Surrogate-model predictions for possibly hypothetical materials (not simulated directly)

With ML-r2SCAN, we obtain for Tc2Ga3AsBrCl2O18 (C2/m) (for T = 300 K) a median free path (heat carriers) of 16.3 nm.
Calculations on Mg2BaS3 (P-3m1) (for T = 300 K) with ML-r2SCAN yield a median free path (heat carriers) of 7.4 nm.